C8H8N2O4S2 (P21/c, #14) by ML-r2SCAN+rVV10 => hole effective mass 5.7 m₀
Pbcn W2C(010) on Cmcm VB(010) by ML-r2SCAN+rVV10 (remark: this method failed a lab check) => interfacial work of separation 6.21 J/m^2